Machine-learning estimates, not calculations

When the cubic Mo(110)/cubic PdSb2(110) interface is calculated with ML-estimated r²SCAN+rVV10, the work of separation is 3.27 J/m².

We ran ML-estimated r²SCAN+rVV10 on the cubic ThN(100)/tetragonal BaNb4O6(001) interface and found that its work of separation is 2.18 J/m².

When Im-3m Na(111) on Fm-3m CeO2(111) is calculated with ML-estimated r²SCAN+rVV10 (remark: this method failed a lab check: work of separation), the work of separation is 1.17 J/m².

We ran ML-estimated r²SCAN+rVV10 on P-3m1 Ti2O(01-11) on Fd-3m LuRh2(110) and found that its work of separation is 3.7 J/m².

We ran ML-estimated r²SCAN+rVV10 on the cubic HfRu(110)/cubic ThTe(100) interface and found that its work of separation is 3.42 J/m².

We ran ML-estimated r²SCAN+rVV10 on the hexagonal CdBr2(0001) [4H polytype]/rhombohedral CdCl2(0001) interface and found that its work of separation is 0.23 J/m².

We ran ML-estimated r²SCAN+rVV10 on the tetragonal ZnGa2Se4(100)/tetragonal Cu2HgGeS4(001) interface and found that its work of separation is 0.27 J/m².

We ran ML-estimated r²SCAN+rVV10 on P4/nmm TaMoN(001) on Fm-3m LiBr(100) (remark: this method failed a lab check: work of separation) and found that its work of separation is 0.53 J/m².

When the tetragonal Ga2AsP(100) [zincblende (110)]/cubic Cu3NbSe4(100) interface is calculated with ML-estimated r²SCAN+rVV10, the work of separation is 0.6 J/m².

We ran ML-estimated r²SCAN+rVV10 on I-42m V3S(110) on Imma BaAg2(011) and found that its work of separation is 1.36 J/m².

We ran ML-estimated r²SCAN+rVV10 on Fm-3m Cu(110) on Fm-3m Pb(100) and found that its work of separation is 1.98 J/m².

When the orthorhombic Ni2Si(100)/orthorhombic FeAs2(010) interface is calculated with ML-estimated r²SCAN+rVV10 (remark: this method failed a lab check: work of separation), the work of separation is 2.42 J/m².

We ran ML-estimated r²SCAN+rVV10 on the orthorhombic OsSb2(101)/cubic CdTe(110) interface and found that its work of separation is 0.9 J/m².

We ran ML-estimated r²SCAN+rVV10 on P63/mmc Zr3Al3C5(0001) on P63/mmc SrAgP(10-12) (remark: this method failed a lab check: work of separation) and found that its work of separation is 1.59 J/m².

When the cubic LaRh2(100)/orthorhombic InSbS3(001) interface is calculated with ML-estimated r²SCAN+rVV10 (remark: this method failed a lab check: work of separation), the work of separation is 2.13 J/m².

We ran ML-estimated r²SCAN+rVV10 on Cmcm TaB(010) on Fm-3m PbTe(100) (remark: this method failed a lab check: work of separation) and found that its work of separation is 2.45 J/m².

We ran ML-estimated r²SCAN+rVV10 on the hexagonal AuSn(0001)/cubic Rb2S(111) interface (remark: this method failed a lab check: work of separation) and found that its work of separation is 0.8 J/m².

When the rhombohedral NaHF2(01-12)/cubic CsPbF3(110) interface is calculated with ML-estimated r²SCAN+rVV10, the work of separation is 0.4 J/m².

When Fm-3m LaSb(100) on R-3m Ba3P2O8(0001) is calculated with ML-estimated r²SCAN+rVV10 (remark: this method failed a lab check: work of separation), the work of separation is 0.39 J/m².

We ran ML-estimated r²SCAN+rVV10 on the hexagonal Cd(0001)/cubic NdHg(110) interface and found that its work of separation is 1.52 J/m².

When the cubic TiC(100)/hexagonal WB2(10-12) interface is calculated with ML-estimated r²SCAN+rVV10, the work of separation is 2.65 J/m².

When Im-3m Mo(110) on Pm-3m ZrRh3(110) is calculated with ML-estimated r²SCAN+rVV10, the work of separation is 4.98 J/m².

When the tetragonal AgAuF4(112)/InSe(0001) [P-6m2] interface is calculated with ML-estimated r²SCAN+rVV10, the work of separation is 0.3 J/m².

We ran ML-estimated r²SCAN+rVV10 on the cubic SrPd2(100)/tetragonal TaNi2(001) interface and found that its work of separation is 3.15 J/m².

We ran ML-estimated r²SCAN+rVV10 on the cubic Ti3AlC(110)/cubic YZn(100) interface and found that its work of separation is 3.43 J/m².

We ran ML-estimated r²SCAN+rVV10 on the tetragonal Ti4O5(101)/rhombohedral NaTmS2(0001) interface (remark: this method failed a lab check: work of separation) and found that its work of separation is 1.63 J/m².

When the hexagonal Ti(10-11)/cubic ScNiSb(110) interface is calculated with ML-estimated r²SCAN+rVV10 (remark: this method failed a lab check: work of separation), the work of separation is 2.9 J/m².

When the hexagonal Er(0001)/orthorhombic Ga(001) interface is calculated with ML-estimated r²SCAN+rVV10, the work of separation is 2.81 J/m².

We ran ML-estimated r²SCAN+rVV10 on the rhombohedral Bi(01-12)/cubic Pd(110) interface and found that its work of separation is 2.6 J/m².

We ran ML-estimated r²SCAN+rVV10 on the cubic Fe(110)/hexagonal K3Sb(0001) interface (remark: this method failed a lab check: work of separation) and found that its work of separation is 0.63 J/m².

We ran ML-estimated r²SCAN+rVV10 on the cubic VH2(110)/rhombohedral RbTbSe2(0001) interface (remark: this method failed a lab check: work of separation) and found that its work of separation is 0.32 J/m².

When the cubic LaMg(100)/hexagonal Ru(10-10) interface is calculated with ML-estimated r²SCAN+rVV10, the work of separation is 3.65 J/m².